A fitted model's guesses for possibly hypothetical materials.

LuNa$_{3}$P$_{2}$ [P-3m1, #164]
functional: ML-r2SCAN+rVV10
estimated band gap: 1.0 eV

PtPd$_{2}$Sb$_{4}$ [C2/m, #12], (102) surface
functional: ML-r2SCAN
work function: 4.7 eV

Ca$_{2}$LiGe$_{3}$ [Pnnm, #58], (010) surface
functional: ML-r2SCAN
work function: 2.5 eV

ZrCu$_{5}$/Si (111) Schottky junction, with interfacial W
functional: ML-r2SCAN with HSE06 band edges
remark: this method failed a lab check
electron barrier: 0.4 eV

SnPt$_{3}$Y$_{4}$ [Pmm2, #25], (100) surface
functional: ML-r2SCAN
work function: 3.3 eV

ordered In$_{0.75}$Al$_{0.25}$P [P-43m, #215], Al diffusing interstitially, ion charge: 1, path: the easiest
functional: ML-r2SCAN+rVV10 on a learned potential's paths
migration barrier: 1.6 eV

ZnMg$_{2}$Te$_{3}$ [C2/m, #12]
functional: ML-HSE06 with spin-orbit coupling where it matters, over all directions
mean electron effective mass: 0.3 m_e

film of Cr$_{3}$Zr on HfO$_{2}$
functional: ML-r2SCAN
remark: a learned potential made the glass
unrelaxed work of separation: 3.3 J/m²